Surrogate-model predictions for materials that may not exist (not calculations):

Q: What does ML-r2SCAN meta-GGA give for Sr2Ga2SiO7 (P21) (at 300 K)?
A: The phonon thermal conductivity of the isotopically pure crystal is 2.8 W m⁻¹ K⁻¹.

Task: estimate the ML-r2SCAN+rVV10 with HSE06 band edges result for cubic copper(I) chloride (110) on tetragonal copper gallium diselenide (101).
Answer: VBO (CuCl relative to CuGaSe<sub>2</sub>) -0.2 eV

Q: What does ML-r2SCAN+rVV10 give for cubic copper(100) with a trigonal dititanium oxide (0001) overlayer, fit 4 (remark: this method failed a lab check)?
A: The work of separation W<sub>sep</sub> is 4.2 J m-2.

Q: What does ML-r2SCAN+rVV10, averaged at 300 K give for ZnBe2Te3 (Cc)?
A: The mean hole effective mass m<sub>h</sub>* is 0.5 m_0.

Task: estimate the ML-DFT (PBEsol) result for W<sub>2</sub>Cu<sub>3</sub>Nb<sub>2</sub>TmO<sub>12</sub> (#2).
Answer: shear modulus G 75 GPa

Q: What does ML-r2SCAN meta-GGA give for amorphous SiO2/HfO2 with an oxide layer of 50% Na and 50% Mg, at 10.9×10¹⁴ cations/cm² (remark: a learned potential made the glass; this method failed a lab check; the HfO2 is largely crystalline)?
A: The threshold voltage shift is -1.06 V.

Task: estimate the ML-r2SCAN+D3 result for a-Ga–Si–Te–Se (7 at.% Ga, 9 at.% Si, 24 at.% Te and 60 at.% Se) (remark: a learned potential made the glass).
Answer: estimated energy gap excluding band tails 1.3 eV

Q: What does ML-r2SCAN+rVV10 give for cubic iridium(100) with a hexagonal carbon(0001) overlayer (remark: this method failed a lab check)?
A: The work of separation W<sub>sep</sub> is 0.7 J m-2.

Q: What does ML-HSE06 + spin-orbit coupling give for the AlP<sub>1−x</sub>Sb<sub>x</sub> (x = 0.8125)/Si<sub>1−x</sub>Ge<sub>x</sub> (x = 0.96875) heterojunction (substrate: GaSb(001)) (remark: this method failed a lab check)?
A: The CBO (Si<sub>0.03125</sub>Ge<sub>0.96875</sub> relative to AlP<sub>0.1875</sub>Sb<sub>0.8125</sub>) is -0.9 eV.

Q: What does ML-r2SCAN with HSE06 band edges give for oxygen at the arsenic position in BeGeAs<sub>2</sub> (#122) (optimal growth conditions for forming the defect) (remark: further charges may be stable)?
A: The formation energy ΔE<sub>f</sub> with the Fermi level at the center of the bandgap is 3.7 eV.

Q: What does ML-r2SCAN+rVV10 give for ScCd<sub>2</sub>SbTe<sub>2</sub> (#44)?
A: The formation energy from the elements is -0.7 eV atom⁻¹.

Q: What does ML-r2SCAN meta-GGA give for paired Co-on-Nb and Nb-on-Co antisites in CoNbS (#62) (charge: 0)?
A: The E<sub>f</sub> (close antisite pair) is 3.3 eV.

Task: estimate the ML-r2SCAN meta-GGA result for Ta5W2C5 (R-3m).
Answer: bulk modulus B 325 GPa

Task: estimate the ML-r2SCAN meta-GGA result for the MgCu<sub>2</sub>–zinc oxide (0001) interface.
Answer: areal energy density of the interface -2.6 J m-2

Task: estimate the ML-r2SCAN+rVV10 with HSE06 band edges result for trigonal neodymium oxyselenide (0001) on hexagonal tungsten disulfide (0001) (remark: 4f levels left out).
Answer: VBO (Nd<sub>2</sub>O<sub>2</sub>Se relative to WS<sub>2</sub>) 0.5 eV

Task: estimate the ML-r2SCAN+rVV10 with HSE06 band edges result for Ca-terminated calcium zirconate (010) covered by silver(111).
Answer: n-SBH 2.5 eV